Surrogate-model predictions

Crystal; Theory; Remark; Result
In(101)–Y-terminated YB2(11−21) (aluminium diboride type) interface; ML-r2SCAN+rVV10; this method has passed no lab check, and failed one on pairs that react; separation work 1.8 J/m²
Fm-3m PtSn2(110)/Fm-3m La(111) interface; ML-r2SCAN+rVV10; -; ideal work of separation (W_sep) 2.4 J/m²